Machine-learning estimates, not calculations

{"compound": "BaAg₂(011)/NiB(010)", "method": "ML-predicted r2SCAN+rVV10", "interfacial work of separation [J/m²]": 1.8}
{"compound": "Nd₂O₂Se(0001)/AlInP₂(100) [zincblende (110)]", "method": "ML-predicted r2SCAN+rVV10", "interfacial work of separation [J/m²]": 0.82}